{"compound": "monoclinic C4GaMo8", "space_group": "C2/m", "method": "ML-r²SCAN+rVV10", "bulk elastic modulus [GPa]": 280}
{"compound": "non-crystalline Ge25Te58Se17 (at.%)", "method": "ML-HSE06", "remark": "a learned potential made the glass", "estimated gap without tail states [eV]": 1.43}
{"compound": "K2SiO3", "space_group": "Cmcm", "method": "ML-r²SCAN+U and HSE06", "static εr": 7.3}
{"compound": "monoclinic Mn2NbSi6Ti", "space_group": "Pm", "method": "ML-r²SCAN", "estimated bandgap [eV]": 0.00}
{"compound": "monoclinic Bi2Br2MgMnSe4", "space_group": "C2/m", "method": "ML-r²SCAN", "effective mass of holes [m_0]": 1.31}
{"compound": "amorphous Si54Ca41Zr5 oxynitride with 38% N", "method": "ML-r²SCAN+rVV10", "remark": "a learned potential made the glass", "material density [g cm⁻³]": 3.03}
{"compound": "monoclinic Ge2O6Sn(110) surface", "space_group": "C2/c", "system": "from the bulk band edges", "method": "ML-HSE06", "VBM depth below vacuum [eV]": 8.74}
{"compound": "a-Fe75W8B17 (at.%)", "method": "ML-r²SCAN", "remark": "a learned potential made the glass", "material density [g cm⁻³]": 8.76}
{"compound": "monoclinic Bi3Ca2In3", "space_group": "P2/m", "method": "ML-PBEsol with spin–orbit coupling", "electron-phonon resistivity at 300 K [μΩ-cm]": 63}
{"compound": "amorphous Al62Zn25Co8Li5 oxide", "method": "ML-r²SCAN+rVV10", "remark": "a learned potential made the glass", "formation energy E_f [eV/atom]": -2.75}
{"compound": "tetragonal Ca2Cu2Si", "space_group": "I4/mmm", "method": "ML-r²SCAN", "heat of formation [eV/atom]": -0.25}
{"compound": "monoclinic Co3Pd7", "space_group": "C2/m", "method": "ML-r²SCAN+rVV10", "bulk elastic modulus [GPa]": 194}
{"compound": "PtP2(100) (Pa-3) on a CaMg2N2(0001) (P-3m1) substrate", "method": "ML-r²SCAN+rVV10 with HSE06 band edges", "band offset VBM(PtP2) − VBM(CaMg2N2) [eV]": 0.52}
{"compound": "monoclinic C10H18N8S2", "space_group": "C2/c", "method": "ML-r²SCAN+rVV10", "effective mass of holes [m_0]": 8.2}
{"compound": "KLuS2(10-11) (R-3m) with a Hf2S(10-12) (P63/mmc) overlayer", "method": "ML-r²SCAN+rVV10", "remark": "this method failed a lab check", "work of separation [J/m2]": 1.19}
{"compound": "orthorhombic Br2Ge3I4", "space_group": "Fdd2", "method": "ML-evGW0", "estimated bandgap [eV]": 3.23}
{"compound": "orthorhombic InLi5S4", "space_group": "Pmmn", "method": "ML-r²SCAN", "static εr": 8.6}
{"compound": "trigonal Ag5Ca4Pd4Y3Zn7", "space_group": "P3m1", "method": "ML-r²SCAN", "G [GPa]": 21.7}
{"compound": "Mg5Pd6Cu", "space_group": "Immm", "system": "(110) surface", "method": "ML-r²SCAN", "specific surface energy [J/m2]": 1.36}
{"compound": "monoclinic HoLaS3", "space_group": "P21/m", "system": "T = 300 K", "method": "ML-r²SCAN", "isotopically pure κph [W/(m·K)]": 2.98}
{"compound": "triclinic GaHf2O4", "space_group": "P1", "method": "ML-r²SCAN", "heat of formation [eV/atom]": -3.06}
{"compound": "cubic SiTiZn2(110) surface", "space_group": "Fm-3m", "method": "ML-RPBE", "RPBE ΔE_ads(*H) [eV]": -0.27}
{"compound": "monoclinic Bi8K2S13(20-1) surface", "space_group": "C2/m", "method": "ML-r²SCAN", "specific surface energy [J/m2]": 0.26}
{"compound": "amorphous Sn47Se33W20 oxide", "method": "ML-r²SCAN with HSE06's shift", "remark": "a learned potential made the glass; this method failed a lab check", "estimated Eg (Tauc) [eV]": 3.79}
{"compound": "non-crystalline Si0.59Al0.24B0.17O0.684N0.741", "method": "ML-r²SCAN+rVV10", "remark": "a learned potential made the glass", "material density [g cm⁻³]": 2.73}
{"compound": "monoclinic Ca5GeP2(10-1) surface", "space_group": "C2", "method": "an ML model of the study of adsorption in HSE06 (starting from r²SCAN's structures)", "ΔE_H* (HSE06) [eV]": -0.33}
{"compound": "non-crystalline Sb35Te37Se28 (at.%)", "method": "ML-r²SCAN+rVV10", "remark": "a learned potential made the glass", "elastic modulus (E) [GPa]": 20.2}
{"compound": "monoclinic O6Sc3Y", "space_group": "P21/m", "system": "vanadium incorporated on the Y sublattice", "method": "ML-DD-RSH-CAM", "remark": "further charges may be stable", "charge-state transition level (-1/0) referenced to the VBM [eV]": 3.66}
{"compound": "LaGa0.25Y0.75O3–Ba0.5Pb0.5Zr0.75Ge0.25O3 heterointerface, coherently strained to (001)-oriented Sr0.5Pb0.5ZrO3", "method": "an ML model of a dielectric-dependent hybrid with spin–orbit coupling", "remark": "this method failed a lab check", "band offset VBM(LaGa0.25Y0.75O3) − VBM(Ba0.5Pb0.5Zr0.75Ge0.25O3) [eV]": -0.38}
{"compound": "hexagonal AgAu4Ca2Zn3", "space_group": "P-62m", "method": "ML-r²SCAN", "bulk elastic modulus [GPa]": 80}
{"compound": "cubic platinum", "space_group": "Fm-3m", "system": "dilute Si impurity", "method": "ML-r²SCAN", "enthalpy of solution from the pure element [eV]": -1.40}
{"compound": "GaP(100) (F-43m) with an Al(110) (Fm-3m) overlayer", "method": "ML-r²SCAN+rVV10", "remark": "this method failed a lab check", "work of separation [J/m2]": 1.71}